Within ML-r2SCAN, Ba4LaGeNb3O15 in P3m1 is found to have an in-plane (ab) electron effective mass of 1.4 m_e.
YTlS₂ in R-3m was studied in ML-r2SCAN+rVV10, where its in-plane (ab) electron effective mass equals 0.8 m_e.
Within ML-r2SCAN+U, CoNa₅F₈ in I-4 is found to have an in-plane (ab) electron effective mass of 32 m_e.
Ag₂LiAsS₄ in I-42m was studied in ML-r2SCAN+rVV10, where its in-plane (ab) electron effective mass equals 0.3 m_e.
Within ML-r2SCAN+rVV10, Bi₂Pb₃Te₆ in R-3m is found to have an in-plane (ab) electron effective mass of 0.18 m_e.
CuF in I4₁/amd was studied in ML-r2SCAN, where its in-plane (ab) electron effective mass equals 0.8 m_e.
GaB26As27 in I-4m2 was studied in ML-r2SCAN+rVV10, where its in-plane (ab) electron effective mass equals 0.3 m_e.
Na₂CN₂ in I4/mmm was studied in ML-r2SCAN, where its in-plane (ab) electron effective mass equals 0.6 m_e.
Within ML-r2SCAN, Sr₃GeO₅ in R3m is found to have an in-plane (ab) electron effective mass of 0.5 m_e.
PuCoSrO₆ in P-31c was studied in ML-r2SCAN, where its in-plane (ab) electron effective mass equals 19 m_e.
Within ML-r2SCAN+rVV10, Rb₃KH₄ in I4/mmm is found to have an in-plane (ab) electron effective mass of 0.5 m_e.
Within ML-r2SCAN+rVV10, MgLiI₃ in P-31m is found to have an in-plane (ab) electron effective mass of 0.6 m_e.